Rough figures, taken from calculations and perturbed at random

zircon (ZrSiO4), nitrogen–nitrogen complex (N_O–N_O); approximate HSE06 (remark: N_O–N_O(+4) may not be converged; the host may rearrange around N_O–N_O(+3); the host may rearrange around N_O–N_O(+4)); (4+/3+) transition level below the conduction band: 6.25 eV
anatase TiO2, yttrium dopant on a titanium site; approximate HSE06; (0/−) acceptor level below the conduction band: 2.56 eV
monoclinic ZrO2 (space group P2_1/c), silicon–hydrogen complex (Si_Zr–H_i); approximate HSE06; (+/−) transition level below the conduction band: 1.87 eV
α-quartz SiO2 (space group P3_221), magnesium dopant on a silicon site; approximate HSE06 (remark: the host may rearrange around Mg_Si(+1); a lower state of Mg_Si(+1) may be missing; the host may rearrange around Mg_Si(0)); donor ionization energy (+/0): 6.62 eV
β-Si3N4, vacancy–oxygen complex (v_Si–O_i); approximate HSE06 (remark: v_Si–O_i(-1) can rearrange into a lower defect; v_Si–O_i(-2) can rearrange into a lower defect; v_Si–O_i can rearrange into a lower defect); (−/2−) double acceptor level below the conduction band: 3.65 eV